Output of a DFT surrogate for materials that may not exist (not first-principles results)

At the ML-r2SCAN+rVV10 and r2SCAN level, BaCaCd₂Se₄ (space group I4̄2m) shows a highest piezoelectric d constant for shear deformation of 30.3 pC/N.
According to ML-r²SCAN, Np₂MgAu₄Al (space group R3̄m) has an interband imaginary permittivity ε″ at 2 eV of 16.0.
According to ML-r²SCAN, CaMg₂Ni₃ (space group P6/mmm) has a tensile modulus of 109 GPa.
According to ML-r²SCAN, CrAg2Pd2 (space group P63/mcm) has a reflectance at 633 nm of 61.0 %.